Crystal  Space group  System  Theory  Lattice thermal diffusivity [mm²/s]
In₂AlAsP₂  Cc  at 300 K  ML-r2SCAN+rVV10  15.0
BaMgSbF  P-3m1  at 300 K  ML-DFT-r2SCAN  2.35
Li2BeCO4  Pc  at 300 K  ML-DFT-r2SCAN  8.1
CsGa₃(SO₃)₂F₆  P6₃mc  at 300 K  ML-DFT-r2SCAN  0.74
Sr₂Ca₄Sc₃V₃O₁₈  Cm  at 300 K  ML-DFT-r2SCAN  0.70
Mn₂VS₄  P1̄  at 300 K  ML-DFT-r2SCAN  3.34
CsSc₅S₈  C2/m  at 300 K  ML-DFT-r2SCAN  1.68
Na₂Er₂B₂TeO₁₀  P2₁/c  at 300 K  ML-DFT-r2SCAN  1.42
ZrSnSeS₃  Pmn2₁  at 300 K  ML-r2SCAN+rVV10  1.79
GdLa₃O₆  C2  at 300 K  ML-DFT-r2SCAN  3.12
strontium metaantimonate  P3̄1m  at 300 K  ML-DFT-r2SCAN  5.0
K3CeY2S6  C2/m  at 300 K  ML-r2SCAN+rVV10  2.63
Cs2MgCl4  Pbam  at 300 K  ML-DFT-r2SCAN  0.56
HoNbCd₃NiO₈  R3̄  at 300 K  ML-r2SCAN+U  1.21
Rb₄HfTe₄  I4̄2m  at 300 K  ML-r2SCAN+rVV10  0.41
ZnPuO₃  R3c  at 300 K  ML-DFT-r2SCAN  1.34
Cs₂K₄La₆B₆O₂₁  Imm2  at 300 K  ML-DFT-r2SCAN  0.57
dicesium telluride  Pnma  at 300 K  ML-r2SCAN+rVV10  0.41
Ca₆Se₅S  C2/m  at 300 K  ML-r2SCAN+rVV10  6.6
YCrSe  P2₁3  at 300 K  ML-DFT-r2SCAN  2.37
Ba₂₃Sr₈CdO₃₂  P4/mmm  at 300 K  ML-DFT-r2SCAN  0.74
YbIn2O4Cl  P4/mmm  at 300 K  ML-DFT-r2SCAN  3.46
Al2SeO6  Pnnm  at 300 K  ML-DFT-r2SCAN  9.5
Ba₃HfPb₂O₉  P3̄m1  at 300 K  ML-DFT-r2SCAN  1.25
NaCoF4  P21/c  at 300 K  ML-r2SCAN+U  0.71
Cu2CdGeS4  Pmn21  at 300 K  ML-DFT-r2SCAN  2.35
Na₇NbO₆  R3  at 300 K  ML-DFT-r2SCAN  1.02
caesium metaperiodate  I4₁/a  at 300 K  ML-DFT-r2SCAN  0.47
Ba₂ZnCuF₁₀  P3̄  at 300 K  ML-r2SCAN+U  0.57
YInBr₆  C2  at 300 K  ML-r2SCAN+rVV10  0.64
K₃CeLa₂Se₆  C2/m  at 300 K  ML-r2SCAN+rVV10  2.22